a-In25.8Ga8.7W3.4O62; ML-r2SCAN+rVV10 (remark: a learned potential made the glass); density 6.6 g/cm³
amorphous gallium-tellurium (15 at.% Ga and 85 at.% Te); ML-r2SCAN+rVV10 (remark: a learned potential made the glass); density 5.6 g/cm³
amorphous germanium-tellurium (51 at.% Ge and 49 at.% Te); ML-r2SCAN+rVV10 (remark: a learned potential made the glass); density 5.5 g/cm³
amorphous Hf/P-doped TiO2 (16 cation % Hf and 5 cation % P); ML-r2SCAN+rVV10 (remark: a learned potential made the glass); density 4.8 g/cm³
a-Hf34.1Si5.1O25.5N35.3; ML-r2SCAN+rVV10 (remark: a learned potential made the glass); density 9.4 g/cm³
amorphous antimony-tellurium-selenium (12 at.% Sb, 8 at.% Te and 80 at.% Se); ML-r2SCAN+rVV10 (remark: a learned potential made the glass); density 4.7 g/cm³
amorphous Sn73Sb27 oxide; ML-r2SCAN+rVV10 (remark: a learned potential made the glass); density 6.4 g/cm³
amorphous magnesium-antimony-selenium-sulfur (14 at.% Mg, 29 at.% Sb, 51 at.% Se and 6 at.% S); ML-r2SCAN+rVV10 (remark: a learned potential made the glass); density 4.8 g/cm³
amorphous Si36Hf17As47; ML-r2SCAN+rVV10 (remark: a learned potential made the glass); density 6.1 g/cm³
a-Y15.3Al13.3Zr7.4Ba3.1O60.9; ML-r2SCAN+rVV10 (remark: a learned potential made the glass); density 4.7 g/cm³
amorphous Si0.65Al0.3Ta0.05O1.88; ML-r2SCAN+rVV10 (remark: a learned potential made the glass); density 2.6 g/cm³
nickel-hafnium-tantalum-iron metallic glass (63 at.% Ni, 14 at.% Hf, 12 at.% Ta and 11 at.% Fe); ML-DFT-r2SCAN (remark: a learned potential made the glass); density 11.5 g/cm³
amorphous Ba/Lu-doped GeO2 (13 cation % Ba and 5 cation % Lu); ML-r2SCAN+rVV10 (remark: a learned potential made the glass); density 4.5 g/cm³
a-Zr21.5Si13.8O53.1N11.7; ML-r2SCAN+rVV10 (remark: a learned potential made the glass); density 4.4 g/cm³
amorphous B20Te80; ML-r2SCAN+rVV10 (remark: a learned potential made the glass); density 5.2 g/cm³
amorphous silicon aluminum strontium oxynitride (Si0.81Al0.09Sr0.1O0.382N0.982); ML-r2SCAN+rVV10 (remark: a learned potential made the glass); density 3.1 g/cm³
amorphous Si41Li6Se42S11; ML-r2SCAN+rVV10 (remark: a learned potential made the glass); density 3.1 g/cm³
amorphous silver-tellurium-selenium (21 at.% Ag, 44 at.% Te and 35 at.% Se); ML-r2SCAN+rVV10 (remark: a learned potential made the glass); density 6.2 g/cm³
a-Si24.3Ta5.6B3O67.1; ML-r2SCAN+rVV10 (remark: a learned potential made the glass); density 3.1 g/cm³
amorphous indium-germanium-arsenic-sulfur (17 at.% In, 16 at.% Ge, 43 at.% As and 24 at.% S); ML-r2SCAN+rVV10 (remark: a learned potential made the glass); density 4.8 g/cm³
iron-boron-phosphorus metallic glass (66 at.% Fe, 23 at.% B and 11 at.% P); ML-DFT-r2SCAN (remark: a learned potential made the glass); density 6.9 g/cm³
amorphous bismuth-gallium-sulfur (73 at.% Bi, 3 at.% Ga and 24 at.% S); ML-r2SCAN+rVV10 (remark: a learned potential made the glass); density 7.0 g/cm³
tungsten-zirconium-titanium-boron metallic glass (34 at.% W, 31 at.% Zr, 19 at.% Ti and 16 at.% B); ML-DFT-r2SCAN (remark: a learned potential made the glass); density 10.0 g/cm³
amorphous In54Sb16Se30; ML-r2SCAN+rVV10 (remark: a learned potential made the glass); density 6.1 g/cm³